Machine-learning estimates (not calculations).

[ML-r²SCAN+rVV10] amorphous Ni66La34 oxynitride with 45% N (remark: a learned potential made the glass): energy of formation = -1.53 eV atom⁻¹
[ML-DFT (r2SCAN)] LiVO3 in Pnma, no. 62: electron effective mass = 5.1 m₀
[ML-DFT (r2SCAN)] gallium yttrium oxynitride glass (Ga0.81Y0.19O0.75N0.5) (remark: a learned potential made the glass): ΔEf = -1.83 eV atom⁻¹
[ML-DFT (r2SCAN)] Sr6YSc(BO3)6 in R-3, no. 148: static k value = 11.3
[ML-r²SCAN+D3] Ge–Si–Te–Se glass (27 at.% Ge, 6 at.% Si, 18 at.% Te and 49 at.% Se) (remark: a learned potential made the glass): predicted gap without tail states = 1.39 eV
[ML-r²SCAN+rVV10] Na2LiBiO4 in P-1: electron effective mass = 0.51 m₀
[ML-DFT (r2SCAN)] α-Al, dilute Ir impurity: ΔH_sol (elemental solute reference) = -2.21 eV
[ML-r²SCAN+rVV10] Rb2AgVTe4 in Fddd, no. 70: formation energy from the elements = -0.71 eV atom⁻¹